Estimates, from a fitted model

For each compound: ML-estimated E_g [eV]; ML-estimated formation energy [eV per atom]; ML-estimated ε_∞
Ba2ZnO2Cu2Se2 = 2.17 -1.65 6.3
K3Y6Ag11S16 = 2.24 -1.26 6.0
Cs0.1K0.9H = 4.84 -0.30 2.6
AlGaCuS4 = 2.19 -0.97 5.7
KSbTe2 = 0.50 -0.56 13
Lu0.68Sm0.32VO4 (I4_1/amd) = 3.62 -3.15 4.0
K2GeZnS4 = 3.44 -1.10 4.1
InMn0.99B0.01O3 = 1.39 -1.96 5.1
Cs0.92K0.08I3 = 1.66 -0.92 4.7
CsTaSe2O7 = 4.50 -1.84 3.5
SrHf0.89Ti0.11O3 = 4.75 -3.67 4.1
La3GaSe6 = 1.75 -1.91 7.4
In5Sb4Se = 0.27 -0.22 14
Cu2TeS3 = 1.32 -0.19 9
Ba7B6GeO18 = 5.03 -3.01 2.9
Cs(BS2)2 = 3.28 -0.83 3.8
ZrAg2Se2Br2O6 = 2.98 -1.36 4.1
CsSbS1.6O0.4 = 2.30 -0.97 4.8
Ba3As2Se4O16 = 4.61 -1.83 3.2
Nb2Pt3S8 = 1.18 -0.74 11
InBi2O4Cl (C2/m) = 2.42 -1.51 5.4
Sr2As7Cl = 1.51 -0.80 8
CeN2 = 1.36 -1.33 12
Pr0.14Ga0.86CuSe2 = 1.67 -0.66 7.6
Mg1.2Fe1.8O4 = 2.02 -2.23 4.4
CaYSi4N7 = 4.83 -1.49 4.7
Sr0.5Ba0.5Eu2PtO5 = 1.87 -2.74 5.5
Hg0.97Cd0.03S = 1.49 -0.27 7.7
SrAl1.8Ga0.2Te4 = 1.91 -1.00 6.8
ZrNF (R-3m) = 3.13 -2.81 5.2
CuGa0.1In0.9Te2 = 1.02 -0.33 10
La3WBr3O6 (P6_3/m) = 3.59 -3.03 4.5